formula  space group  case  functional  remark  result
VMo on amorphous HfO2  -  -  ML-r2SCAN  a learned potential made the glass  unrelaxed interfacial separation energy per unit area 2.98 J m⁻²
monoclinic K9Li3B4Sb8  No. 4  boron antisite on the antimony site (B_Sb)  ML-HSE06  further charges may be stable  E(0/-1) - E_VBM 1.09 eV
a-Si2Ta2O9/InGaSb2  -  -  ML-r2SCAN with hybrid band edges  a learned potential made the glass; this method failed a lab check  conduction band offset (CBO, barrier for electrons) 2.48 eV
Nb3Rh on GaN(10-10)  -  -  ML-r2SCAN  -  interface energy 1.24 J m⁻²